Estimated by a model fitted to DFT

With estimated r2SCAN+rVV10, we obtain for a titanium nitride (001)/dimolybdenum carbide (101) stack (remark: this method has passed no lab check, and failed one on pairs that react) a separation work of 3.18 J m-2.
Calculations on the TiGa3 (112)/terbium arsenide (100) interface with estimated r2SCAN+rVV10 yield an ideal work of separation (W_sep) of 1.44 J m-2.
With estimated r2SCAN+rVV10, we obtain for the TaRu (101)/LaCuO3 (11-20) interface an ideal work of separation (W_sep) of 5.44 J m-2.
With estimated r2SCAN+rVV10, we obtain for the Sr2ZnN2 (001)/zinc germanium phosphide (100) interface an ideal work of separation (W_sep) of 1.41 J m-2.
With estimated r2SCAN+rVV10, we obtain for the platinum (110)/lead zirconate (100) interface (remark: this method failed a lab check: work of separation) an ideal work of separation (W_sep) of 1.32 J m-2.
With estimated r2SCAN+rVV10, we obtain for the potassium (111)/palladium (111) interface an ideal work of separation (W_sep) of 1.65 J m-2.
With estimated r2SCAN+rVV10, we obtain for the aluminum (111)/sodium pentasulfide (001) interface (remark: this method failed a lab check: work of separation) an ideal work of separation (W_sep) of 1.3 J m-2.
Calculations on the hafnium diselenide (0001)/cadmium telluride (110) interface with estimated r2SCAN+rVV10 yield an ideal work of separation (W_sep) of 0.2 J m-2.
With estimated r2SCAN+rVV10, we obtain for an yttrium (0001)/PdCoO2 (01−12) stack (remark: this method has passed no lab check, and failed one on pairs that react) a separation work of 3.94 J m-2.
Calculations on a rhodium (111)/Ta-terminated Ta2AlC (0001) stack with estimated r2SCAN+rVV10 (remark: this method has passed no lab check, and failed one on pairs that react) yield a separation work of 6.19 J m-2.
With estimated r2SCAN+rVV10, we obtain for Fm-3m TiC(100) on P-3m1 ZrTe2(0001) an ideal work of separation (W_sep) of 0.43 J m-2.
Calculations on the Nb5Te4 (110)/copper (100) interface with estimated r2SCAN+rVV10 yield an ideal work of separation (W_sep) of 1.48 J m-2.
With estimated r2SCAN+rVV10, we obtain for the MgAl2Se4 (0001)/cadmium chloride (0001) interface an ideal work of separation (W_sep) of 0.23 J m-2.
With estimated r2SCAN+rVV10, we obtain for a silver (111)/tin monoxide (001) stack (remark: this method failed a lab check: a work of adhesion's change between two substrates) a separation work of 0.89 J m-2.
With estimated r2SCAN+rVV10, we obtain for the vanadium dihydride (111)/tantalum disulfide (0001) interface an ideal work of separation (W_sep) of 1.09 J m-2.
With estimated r2SCAN+rVV10, we obtain for Pm-3m LaCd(100) on Fd-3m LaNi2(100) an ideal work of separation (W_sep) of 2.27 J m-2.
With estimated r2SCAN+rVV10, we obtain for the titanium (10-10)/argon (110) interface (remark: this method failed a lab check: work of separation) an ideal work of separation (W_sep) of 0.15 J m-2.
Calculations on Pm-3m HoHg(100) on Pm-3m AuZn(100) with estimated r2SCAN+rVV10 yield an ideal work of separation (W_sep) of 3.17 J m-2.
Calculations on a strontium (001)/scandium disilicate (110) stack with estimated r2SCAN+rVV10 (remark: this method failed a lab check: a work of adhesion's change between two substrates) yield a separation work of 0.71 J m-2.
Calculations on Fd-3m ZrW2(100) on Pnnm CuSe2(010) with estimated r2SCAN+rVV10 yield an ideal work of separation (W_sep) of 4.24 J m-2.
Calculations on the Hf5Te4 (110)/PdCu3 (100) interface with estimated r2SCAN+rVV10 yield an ideal work of separation (W_sep) of 2.15 J m-2.
With estimated r2SCAN+rVV10, we obtain for P-6m2 TaN(11-20) on Pm-3m LaPd3(111) an ideal work of separation (W_sep) of 3.42 J m-2.
With estimated r2SCAN+rVV10, we obtain for the niobium (110)/calcium pyrotantalate (100) interface (remark: this method failed a lab check: work of separation) an ideal work of separation (W_sep) of 1.42 J m-2.
Calculations on the titanium trialuminide (101)/strontium metaniobate (011) interface with estimated r2SCAN+rVV10 (remark: this method failed a lab check: work of separation) yield an ideal work of separation (W_sep) of 1.24 J m-2.